Crystal  Space group  Case  Theory  Remark  Result
melt-quenched amorphous Ta0.4Si0.36Mg0.24O1.215N0.496  -  -  ML-r2SCAN meta-GGA  a learned potential made the glass  energy of formation (E_form) -2.32 eV per atom
ML PtS2 supported on Pd(111)  -  -  ML-r²SCAN+rVV10  -  unrelaxed interfacial cleavage energy 1.75 J m⁻²
Ca11Re4O24(120)  I4_1  -  ML-r2SCAN meta-GGA  -  E_vac − E_F 3.45 eV
Ca2Au2Ga  Immm  -  ML-r2SCAN meta-GGA  -  plasma frequency ω_p 4.70 eV
Sr3Pt4Bi4  P3  -  ML-r2SCAN meta-GGA  -  ρ(300 K) 92 uOhm cm
In0.25Ga0.75As0.125Sb0.875/AlAs0.625P0.375 interface on InP(110)  -  -  ML-HSE06 + spin-orbit coupling  this method failed a lab check  CBM of AlAs0.625P0.375 relative to In0.25Ga0.75As0.125Sb0.875 -0.01 eV
ZnGa2O4(001) (spinel type) with a Cd(0001) overlayer  -  -  ML-r²SCAN+rVV10 with HSE06 band edges  -  Schottky barrier to the conduction band 0.75 eV
melt-quenched amorphous Ge15Si26Se59  -  -  an ML model of a learned potential  -  ρ 3.54 g/cc
SrSe(311)  F-43m  from the bulk band edges  ML-r²SCAN+rVV10  -  ionization potential (IP) 5.17 eV
Zr2Fe5AlB2  P4/mbm  -  ML-r2SCAN meta-GGA  -  plasma frequency ω_p 2.41 eV
Al0.25Ga0.75As0.75P0.25/In0.25Ga0.75As0.25P0.75 interface on GaAs(001)  -  -  ML-HSE06 + spin-orbit coupling  this method failed a lab check  CBM of In0.25Ga0.75As0.25P0.75 relative to Al0.25Ga0.75As0.75P0.25 -0.11 eV
RbGe3P3  Pmc21  -  ML-r2SCAN meta-GGA  without LO-TO splitting  ω_max(Γ) 395 1/cm
ML MoSSe (S side down) supported on Al(100)  -  -  ML-r²SCAN+rVV10  -  unrelaxed interfacial cleavage energy 0.49 J m⁻²
Bi4CdSe7(01-11)  P-3m1  -  ML-r²SCAN+rVV10  -  ionization potential (IP) 5.27 eV
Ga2O3(010) (β-gallia structure) with a W(110) overlayer  -  -  ML-r²SCAN+rVV10 with HSE06 band edges  -  Schottky barrier to the conduction band 0.57 eV
Ba2Co9O14  R-3  -  ML-r²SCAN+U  without LO-TO splitting  ω_max(Γ) 669 1/cm
Rb4FeCrO8  Cm  neutral oxygen vacancy defect (Vac_O), O-rich  ML-r²SCAN+U  -  E_form 0.96 eV
CaMg2Ag2  P-3m1  -  ML-r2SCAN meta-GGA  -  modulus of rigidity (G) 18.5 GPa
melt-quenched amorphous 49ZrO2·42TiO2·9GeO2  -  -  ML-r²SCAN+rVV10  a learned potential made the glass  elastic modulus (E) 125 GPa
amorphous Ni56Al21La12Te11 oxide  -  -  ML-r²SCAN+rVV10  a learned potential made the glass  ρ 5.22 g/cc
ZnMnTe2  R3m  -  ML-r²SCAN+rVV10  -  formation energy -0.53 eV per atom
Sr3Al3As5  R-3c  aluminum self-interstitial (Al_i)  ML-HSE06 hybrid DFT  further charges may be stable  acceptor ionization energy (0/1-) 1.61 eV
melt-quenched amorphous Ta0.45Sc0.28Si0.27O1.269N0.544  -  -  ML-r2SCAN meta-GGA  a learned potential made the glass  predicted E_gap (incl. tail states) 2.76 eV
CdSe(110) (F-43m) grown on MgGeP2(001) (I-42d)  -  -  ML-r²SCAN+rVV10  this method failed a lab check  W_sep 0.96 J m⁻²
ScN(001) (rock salt type) with an Au(111) overlayer  -  -  ML-r²SCAN+rVV10 with HSE06 band edges  -  Schottky barrier to the conduction band 0.18 eV
Ca2Fe3VO8  P4mm  -  ML-r²SCAN+U and HSE06  -  clamped-ion dielectric permittivity ε(∞) 4.87
MoO3(20-1)  P2_1/m  -  ML-r²SCAN+rVV10  -  specific surface energy 0.32 J m⁻²
ML α-In2Se3 (tetrahedral In down) supported on Ru(0001)  -  -  ML-r²SCAN+rVV10 with HSE06 band edges  this method failed a lab check  Schottky barrier to the conduction band 0.15 eV
ML ZrS3 supported on Mo(111)  -  -  ML-r²SCAN+rVV10  -  unrelaxed interfacial cleavage energy 5.17 J m⁻²
melt-quenched amorphous 65.8SiO2·18.1Na2O·16.1La2O3  -  -  ML-r²SCAN with HSE06's shift  a learned potential made the glass; this method failed a lab check  predicted Tauc gap 6.29 eV
CaTiF6  Fm-3m  -  ML-r2SCAN meta-GGA  -  formation energy -3.89 eV per atom
Lu2Ni12P7  P-6  Ni and Lu on each other's sites, charge: 0  ML-r2SCAN meta-GGA  -  ΔE for site exchange of a nearby atom pair 2.75 eV